Compound & Space group & Method & Remark & Result \\
\hline
TiAl(101) on Sb2O3(100) (valentinite structure) & - & ML-r2SCAN+rVV10 with HSE06 band edges & - & electron barrier 0.90 eV \\
BiO₆Y₃ & R3̄, rhombohedral & ML-r2SCAN & - & static permittivity 23.2 \\
iodine in gold at 650 K & - & ML-r2SCAN & - & free energy of segregation to grain boundaries -0.68 eV \\
Ir(001)/ZrN(001) interface & - & ML-r2SCAN+rVV10 & this method failed a lab check & work of separation 4.26 J/m² \\
NiO₂₄Ti₁₅ & R3, rhombohedral & ML-r2SCAN+U & - & estimated band gap 0.71 eV \\
Nb₃Te₂ & I4/mmm, tetragonal & ML-LDA & - & estimated band gap 0.00 eV \\
Ni₂O₆W & P2₁, monoclinic & ML-r2SCAN+U & - & mean electron mass 3.3 electron masses \\
tetragonal SnO₂(110) covered by cubic Pt(100) & - & ML-r2SCAN+rVV10 with HSE06 band edges & this method failed a lab check & electron barrier 0.19 eV \\